Estimates from a network trained on simulations for known or invented materials (not first-principles results)

Crystal	Symmetry	Case	Method	Remark	Result
BaH4O6P2	No. 2	-	ML-DFT-HSE06	-	high-frequency relative permittivity 2.47
Ag6F8Zn	No. 12	-	ML-DFT-r2SCAN	-	formation energy per atom -1.43 eV per atom
film of NiSi2 on 6H-SiC(0001)	-	-	ML-r2SCAN with HSE06 band edges	this method failed a lab check	n-SBH 0.82 eV
O9Ta3Y(100) surface	No. 62	-	ML-DFT-r2SCAN	-	specific surface energy 1.18 J/m^2
CaLiO4V	No. 63	native vanadium interstitial, in the growth regime where the defect forms most readily	ML-r2SCAN with HSE06 band edges	further charges may be stable	formation energy for E_F in the middle of the band gap 0.90 eV
AlCsGe2O20S6(11-1) surface	No. 15	from the bulk band edges	ML-DFT-r2SCAN	-	VBM depth below vacuum 7.45 eV
Hf3MnO8	No. 65	missing O atom (VO)	an ML model of the study of a defect (r2SCAN, against HSE06's band edges)	further charges may be stable	E_f(defect) at E_F = (E_V + E_C)/2 for the most favorable chemical potentials 1.20 eV
β-(AlxGa1−x)2O3 (x = 0.375)/β-Al0.25In0.5Ga1.25O3 interface on β-Al1.25Ga0.75O3(−201)	-	-	an ML model of a dielectric-dependent hybrid + spin-orbit coupling	this method failed a lab check	barrier height for holes going from β-Al0.75Ga1.25O3 to β-Al0.25In0.5Ga1.25O3 -0.56 eV
Pt3Sn(111) contact to single-layer InSe	-	-	ML-r2SCAN+rVV10 with HSE06 band edges	this method failed a lab check	n-SBH 0.63 eV
amorphous Ti–Y–Si–O (27.49 at.% Ti, 6.19 at.% Y, 0.69 at.% Si and 65.64 at.% O)	-	-	ML-r2SCAN with HSE06's shift	a learned potential made the glass; this method failed a lab check	estimated band gap energy by the Tauc method 4.13 eV
N2OSrW	No. 26	-	ML-HSEsol	-	high-frequency relative permittivity 7.03
film of W(100) (Pm-3n) on Bi4Te3(01-15) (R-3m)	-	-	ML-r2SCAN+rVV10	this method failed a lab check	work per unit area to separate the interface into two free surfaces 2.67 J/m^2